Values estimated by a neural network for materials that may not exist (not calculations)

Compound & Space group & Theory & Estimated band gap [eV] \\
\hline
strontium iron barium oxide Sr$_{16}$Fe$_{7}$BaO$_{32}$ & P$\bar{1}$ & ML-r2SCAN+U & 0.10 \\
copper molybdenum telluride Cu$_{2}$MoTe$_{4}$ & P31m & ML-DFT (r2SCAN) & 0.00 \\
Ba$_{3}$Ca$_{3}$LaGd$_{3}$Mg$_{3}$Pd & P2$_{1}$/m & ML-DFT (r2SCAN) & 0.00 \\
Cs$_{5}$SiBiAs$_{2}$ & Pnma & ML-r2SCANh & 1.37 \\
Rb$_{3}$Li$_{2}$Tl$_{3}$In$_{2}$Cl$_{12}$ & P31m & ML-r2SCAN+rVV10 & 3.15 \\
titanium nitride Ti$_{4}$N$_{3}$ & R3m & ML-DFT (r2SCAN) & 0.00 \\
SeF$_{4}$ & P2/c & ML-r2SCAN+rVV10 & 5.13 \\
ordered Mg$_{0.5}$Zn$_{0.5}$Au & P6$_{3}$/mmc & ML-DFT (r2SCAN) & 0.00 \\